Formula & Symmetry & Case & Functional & Remark & Result \\
\hline
Sr2PtSn6 & P-3 & - & ML-r²SCAN & - & elastic shear modulus 19.9 GPa \\
ZrW on amorphous ZrO2 & - & - & ML-r²SCAN & a learned potential made the glass; this method failed a lab check & metal gate effective work function 3.72 eV \\
monolayer phosphorene on Sb(0001) & - & - & ML-r2SCAN+rVV10 & - & work of adhesion W_adh for rigid separation 0.31 J/m² \\
OsFe2 & Immm & (101) surface & ML-RPBE & - & RPBE adsorption energy of O -0.54 eV \\
tetragonal Ag₂MgGeTe₄ & I-42m & (001) surface plane & ML-RPBE & - & RPBE adsorption energy of H 1.17 eV \\
amorphous Al67Ta25Si8 oxide & - & - & ML-r²SCAN & a learned potential made the glass & estimated band gap including tail states 3.90 eV \\
cobalt(0001) deposited on anti-CdI2-structured diniobium carbide (0001) & - & - & ML-r2SCAN+rVV10 & this method failed a lab check & interface separation energy 5.09 J/m² \\
petříčekite (CuSe₂) & - & - & ML-r²SCAN & without LO-TO splitting & maximum zone-center phonon frequency (no LO-TO splitting) 246 cm-1 \\
orthorhombic ZrRhScPt & Pmmm & - & ML-r²SCAN & - & estimated energy gap 0.00 eV \\
CaSr2O3 & P-3m1 & Fe on Sr's site & ML-r2SCAN with HSE06 band edges & further charges may be stable & charge-state transition level (0/1-) referenced to the VBM 4.29 eV \\
rhombohedral NaScO₂(0001) covered by monoclinic AlGa₃N₄(010) [wurtzite (11-20)] & - & - & ML-r2SCAN+rVV10 with HSE06 band edges & - & band offset VBM(AlGa₃N₄) − VBM(NaScO₂) -1.39 eV \\
In₀.₄₃₇₅Ga₀.₅₆₂₅As₀.₅₆₂₅P₀.₄₃₇₅/In₀.₅Al₀.₅As₀.₃₁₂₅P₀.₆₈₇₅ (substrate: InAs(001)) & - & - & ML-HSE06 + SOC & this method failed a lab check & band offset VBM(In₀.₄₃₇₅Ga₀.₅₆₂₅As₀.₅₆₂₅P₀.₄₃₇₅) − VBM(In₀.₅Al₀.₅As₀.₃₁₂₅P₀.₆₈₇₅) 0.34 eV \\